These calculated values have been blurred a little, so none is exact

approximate r2SCAN predicts that Fe(i) carrying total charge +1 in θ-Al2O3 (unpaired electrons: 3) has a rate-limiting migration barrier (along [0 1 0]) of 0.35 eV.
approximate r2SCAN predicts that Ge_Ni bound to a nearest-neighbour Ni vacancy in orthorhombic NiSi has a hopping barrier for long-range diffusion (along [0 1 0]) of 2.37 eV.